Surrogate-model predictions

Crystal, Case, Theory, Remark, Trap level E_t − E_v (5+/3+) [eV]
hexagonal lanthanum sesquioxide, Si–Mo defect pair (Si_O–Mo_La), estimated hybrid DFT (HSE06), shallow levels aren't counted, 2.41